Estimated by a model fitted to DFT

When Gd2BiO2(001) grown on cubic PbTiO3(110) is calculated with estimated r2SCAN+rVV10 (remark: this method failed a lab check: work of separation), the work of separation W_sep is 2.45 J/m^2.
We ran estimated r2SCAN+rVV10 on the Ce(111)/C49-structured TiSi2(001) interface (remark: this method has passed no lab check, and failed one on pairs that react) and found that its work of separation W_sep is 2.73 J/m^2.
When ZrH2(101) grown on ScPt(111) is calculated with estimated r2SCAN+rVV10, the work of separation W_sep is 2.24 J/m^2.
We ran estimated r2SCAN+rVV10 on ZrB12(100) grown on YbIn(110) and found that its work of separation W_sep is 2.72 J/m^2.
When Mo2N(100) grown on Au(111) is calculated with estimated r2SCAN+rVV10, the work of separation W_sep is 2.58 J/m^2.
We ran estimated r2SCAN+rVV10 on MnPt(001) grown on perovskite CaSnO3(010) (remark: this method failed a lab check: work of separation) and found that its work of separation W_sep is 2.46 J/m^2.
We ran estimated r2SCAN+rVV10 on Sc5Si3(10-10) grown on CsPbF3(110) (remark: this method failed a lab check: work of separation) and found that its work of separation W_sep is 1.39 J/m^2.
We ran estimated r2SCAN+rVV10 on HoMg(100) grown on tetragonal HfO2(001) (remark: this method failed a lab check: work of separation) and found that its work of separation W_sep is 2.04 J/m^2.
When SrPd5(0001) grown on CaI2(0001) is calculated with estimated r2SCAN+rVV10 (remark: this method failed a lab check: work of separation), the work of separation W_sep is 0.61 J/m^2.
We ran estimated r2SCAN+rVV10 on Pbcn MgNb2O6(100) on P2/c YTaO4(001) and found that its work of separation W_sep is 1.2 J/m^2.
When Nd(0001) grown on Ta2O5(100) is calculated with estimated r2SCAN+rVV10 (remark: this method failed a lab check: work of separation), the work of separation W_sep is 1.85 J/m^2.
When YH2(110) grown on TaO2(100) is calculated with estimated r2SCAN+rVV10, the work of separation W_sep is 1.86 J/m^2.